| formula | space group | case | method | mean lattice thermal conductivity with one isotope of each element at 300 K by the Boltzmann equation in r2SCAN [W/(m K)] |
|---|---|---|---|---|
| RbCr5Se8 | C2/m | temperature: 300 | ML-r2SCAN+rVV10 | 2.79 |
| AlFe3SbTa2 | R3m | temperature: 300 | ML-r2SCAN | 15.9 |